Estimates for ideal, clean interfaces

formula & theory & remark & work of separation [J m⁻²] \\
\hline
P6/mmm ZrB2(10-11) on Pnma Ca2Si(100) & ML-r2SCAN+rVV10 & this method failed a lab check: work of separation & 1.63 \\
hexagonal V$_2$GaC (0001) on a hexagonal Hf (0001) substrate & ML-r2SCAN+rVV10 & - & 4.82 \\
cubic Cs$_2$SnCl$_6$ (110) on a cubic Cs$_2$PbCl$_6$ (110) substrate & ML-r2SCAN+rVV10 & - & 0.33 \\
hexagonal Ti$_3$AlC$_2$ (0001) on a monoclinic NbAs$_2$ (10$\bar{1}$) substrate & ML-r2SCAN+rVV10 & - & 3.36 \\
Pm-3m TmMg(100) on I4/mcm Ta2Si(112) & ML-r2SCAN+rVV10 & - & 3.25 \\
Ir (001)/Si$_3$N$_4$ (0001) (β-silicon nitride type) interface & ML-r2SCAN+rVV10 & this method failed its lab check & 2.8 \\
trigonal Ta$_2$N (11$\bar{2}$$\bar{1}$) on an orthorhombic Cu$_2$GeTe$_3$ (121) substrate & ML-r2SCAN+rVV10 & - & 2.72 \\
tetragonal Nb$_5$Ge$_3$ (110) on an orthorhombic Cs$_2$P$_3$ (001) substrate & ML-r2SCAN+rVV10 & this method failed a lab check: work of separation & 0.42 \\
tetragonal TiH$_2$ (112) on a cubic YSe (100) substrate & ML-r2SCAN+rVV10 & - & 1.11 \\
orthorhombic ZrPtGe (100) on an orthorhombic Bi$_2$Al$_4$O$_9$ (010) substrate & ML-r2SCAN+rVV10 & this method failed a lab check: work of separation & 2.61 \\
hexagonal Ti$_2$AlN (10$\bar{1}$0) on a cubic TaC (100) substrate & ML-r2SCAN+rVV10 & - & 1.65 \\
cubic Nb$_3$Sn (100) on an orthorhombic BaI$_2$ (100) substrate & ML-r2SCAN+rVV10 & this method failed a lab check: work of separation & 0.93 \\
cubic Pd (111) on an orthorhombic Pt$_3$Ge$_2$ (001) substrate & ML-r2SCAN+rVV10 & - & 2.84 \\
hexagonal Hf (0001) on a tetragonal WSi$_2$ (001) substrate & ML-r2SCAN+rVV10 & - & 4.47 \\
hexagonal LiPd (0001) on a tetragonal Na$_4$OI$_2$ (001) substrate & ML-r2SCAN+rVV10 & this method failed a lab check: work of separation & 0.47 \\
P4/mmm FePd(001) on C2/m TaAs2(10-1) & ML-r2SCAN+rVV10 & - & 2.76 \\
tetragonal In (110) on a cubic Ba$_3$SnO (111) substrate & ML-r2SCAN+rVV10 & - & 1.41 \\
hexagonal NbSe$_2$ (0001) on a cubic CaS (100) substrate & ML-r2SCAN+rVV10 & this method failed a lab check: work of separation & 0.4 \\
Tl(0001) on N-ended TaN(0001) (tungsten carbide structure) & ML-r2SCAN+rVV10 & this method has passed no lab check, and failed one on pairs that react & 1.61 \\
tetragonal MnPt (110) on a trigonal Ti$_2$O (10$\bar{1}$0) substrate & ML-r2SCAN+rVV10 & - & 4.15 \\
I4/mmm WSi2(001) on P63/mmc MnAs(10-10) & ML-r2SCAN+rVV10 & - & 1.82 \\
orthorhombic Ni$_2$Si (001) on a cubic Ta (110) substrate & ML-r2SCAN+rVV10 & - & 4.61 \\
Fm-3m Cu(110) on Pca21 ZrO2(110) & ML-r2SCAN+rVV10 & this method failed a lab check: work of separation & 1.87 \\
tetragonal Ba$_2$PbO$_4$ (112) on a monoclinic SrBi$_2$O$_4$ (100) substrate & ML-r2SCAN+rVV10 & - & 0.35 \\